Estimated by a model fitted to DFT

- Dy2O2Te(103) deposited on Bi2O2Te(103): ML-predicted r2SCAN+rVV10 work of separation 1.3 J/m²
- SrMnO3(100) deposited on Sr2TiO4(001): ML-predicted r2SCAN+rVV10 work of separation 2.99 J/m²
- Pbcn V2C(110) on P4/mmm FeNi(101): ML-predicted r2SCAN+rVV10 work of separation 4.16 J/m²
- Ti2N(110) deposited on ThO2(111): ML-predicted r2SCAN+rVV10 (remark: this method failed a lab check: work of separation) work of separation 1.96 J/m²
- ilmenite-type CaSnO3(10-14) deposited on Si3Ge(110) [diamond structure (100)]: ML-predicted r2SCAN+rVV10 work of separation 1.54 J/m²
- Pm-3n Cr3Si(110) on C2 Ni5Ge3(100): ML-predicted r2SCAN+rVV10 work of separation 5.16 J/m²
- CuZn(110) on ReO3(110) (rhenium trioxide structure): ML-predicted r2SCAN+rVV10 (remark: this method has passed no lab check, and failed one on pairs that react) work of separation 1.09 J/m²
- TiW(100) [bcc (100)] deposited on TaTe4(110): ML-predicted r2SCAN+rVV10 work of separation 2.38 J/m²
- HfN(100) deposited on CrSi2(10-10): ML-predicted r2SCAN+rVV10 (remark: this method failed a lab check: work of separation) work of separation 3.1 J/m²
- Y4C5(010) deposited on hexagonal BN(0001): ML-predicted r2SCAN+rVV10 (remark: this method failed a lab check: work of separation) work of separation 0.61 J/m²
- R-3c Ti2O3(01-12) on P3121 AlPO4(10-10): ML-predicted r2SCAN+rVV10 (remark: this method failed a lab check: work of separation) work of separation 1.28 J/m²
- VP(10-10) deposited on MgF2(100): ML-predicted r2SCAN+rVV10 (remark: this method failed a lab check: work of separation) work of separation 0.24 J/m²
- NdHg(100) deposited on Pd3Sn(100): ML-predicted r2SCAN+rVV10 work of separation 3.6 J/m²
- HoTe(100) deposited on Ru5Si3(010): ML-predicted r2SCAN+rVV10 work of separation 2.22 J/m²
- InGaSb2(100) [zincblende (110)] deposited on ScPtSb(110): ML-predicted r2SCAN+rVV10 work of separation 1.8 J/m²
- FeNi3(111) deposited on Nb(110): ML-predicted r2SCAN+rVV10 work of separation 4.74 J/m²
- Zn(0001) on TiAl-terminated Ti3AlC(111): ML-predicted r2SCAN+rVV10 (remark: this method has passed no lab check, and failed one on pairs that react) work of separation 2.73 J/m²
- Ni2B(101) deposited on Ir2Si(001): ML-predicted r2SCAN+rVV10 work of separation 4.11 J/m²
- ScPt3(111) deposited on Co2MnSi(110): ML-predicted r2SCAN+rVV10 work of separation 3.89 J/m²
- PtGe(011) deposited on NbIr(101): ML-predicted r2SCAN+rVV10 work of separation 2.93 J/m²
- NbSe2(0001) deposited on SrUO4(01-12): ML-predicted r2SCAN+rVV10 (remark: this method failed a lab check: work of separation) work of separation 0.37 J/m²
- Sb2Te(0001) deposited on SrMg2Bi2(10-11): ML-predicted r2SCAN+rVV10 (remark: this method failed a lab check: work of separation) work of separation 0.33 J/m²
- P63/mmc Ti2GaC(0001) on P6/mmm HfB2(10-11): ML-predicted r2SCAN+rVV10 work of separation 4.23 J/m²
- Pm-3m SrTl(110) on Pnma CsPbBr3(010): ML-predicted r2SCAN+rVV10 (remark: this method failed a lab check: work of separation) work of separation 0.94 J/m²
- CuRhO2(01-12) deposited on Pb2ZrTiO6(100) [perovskite (110)]: ML-predicted r2SCAN+rVV10 work of separation 1.36 J/m²
- HfMo2(100) deposited on CaTiO3(001): ML-predicted r2SCAN+rVV10 (remark: this method failed a lab check: work of separation) work of separation 2.43 J/m²
- Au2O3(010) deposited on PbSe(110): ML-predicted r2SCAN+rVV10 work of separation 1.42 J/m²
- LaMg2(110) deposited on HfMo2(110): ML-predicted r2SCAN+rVV10 work of separation 2.9 J/m²
- I4/m Nb4N5(100) on P63/mmc Re(10-11): ML-predicted r2SCAN+rVV10 work of separation 3.5 J/m²
- A15 W(100) deposited on MgAu(110): ML-predicted r2SCAN+rVV10 work of separation 3.14 J/m²
- Au(111) on ZnF2(100): ML-predicted r2SCAN+rVV10 (remark: this method has passed no lab check, and failed one on pairs that react) work of separation 0.39 J/m²
- Ti3Al(0001) deposited on Pt(100): ML-predicted r2SCAN+rVV10 work of separation 6.22 J/m²